# Approximate values from a learned model for known or invented materials (not simulated directly)

| compound | space group | theory | remark | result |
|---|---|---|---|---|
| CaInSiP3O12 | P1 | ML-r2SCAN | - | valence-band hole effective mass 6.0 m_0 |
| amorphous SiO₂/HfO₂ gate stack with 75% Ba–25% Li oxide dipole layer | - | ML-r2SCAN | a learned potential made the glass; this method failed a lab check; the HfO2 is largely crystalline | threshold-voltage change (ΔVTH) -1.304 V |